Estimates for ideal, clean interfaces

At the ML-estimated r2SCAN+rVV10 level, TiN(100) (Fm-3m) on top of CuRhO2(10-11) (R-3m) (remark: this method failed a lab check: work of separation) shows a work of separation of 2.3 J/m².

According to ML-estimated r2SCAN+rVV10, Ba5Ta4O15(0001) (P-3m1) on top of Ba3P2O8(0001) (R-3m) has a work of separation of 1.44 J/m².

According to ML-estimated r2SCAN+rVV10, LuIr2(100) (Fd-3m) on top of Cs2TeCl6(100) (Fm-3m) (remark: this method failed a lab check: work of separation) has a work of separation of 0.55 J/m².

At the ML-estimated r2SCAN+rVV10 level, CuGaS2(101) (I-42d) on top of NaCl(110) (Fm-3m) shows a work of separation of 0.42 J/m².

According to ML-estimated r2SCAN+rVV10, Mo2C(010) (Pbcn) on top of GaN(10-10) (P63mc) (remark: this method failed a lab check: work of separation) has a work of separation of 3.18 J/m².

According to ML-estimated r2SCAN+rVV10, ZrSiSe(001) (P4/nmm) on top of TiSi(210) (Pnma) has a work of separation of 0.9 J/m².

At the ML-estimated r2SCAN+rVV10 level, Sc5Si3(0001) (P63/mcm) on top of HfSi(001) (Pnma) shows a work of separation of 2.89 J/m².

According to ML-estimated r2SCAN+rVV10, NiMnSb(110) (F-43m) on top of Mo5Si3(110) (I4/mcm) has a work of separation of 3.12 J/m².

At the ML-estimated r2SCAN+rVV10 level, LaMg(100) (Pm-3m) on top of SrS(100) (Fm-3m) (remark: this method failed a lab check: work of separation) shows a work of separation of 0.68 J/m².

According to ML-estimated r2SCAN+rVV10, NbAu2(10-10) (P6/mmm) on top of Y2C(10-14) (R-3m) has a work of separation of 3 J/m².

According to ML-estimated r2SCAN+rVV10, Hf5Ge3(10-10) (P63/mcm) on top of SrTiN2(001) (P4/nmm) (remark: this method failed a lab check: work of separation) has a work of separation of 1.97 J/m².

At the ML-estimated r2SCAN+rVV10 level, Al3Sc(111) on Si-ended CoSi(111) (FeSi structure) (remark: this method has passed no lab check, and failed one on pairs that react) shows a work of separation of 3.27 J/m².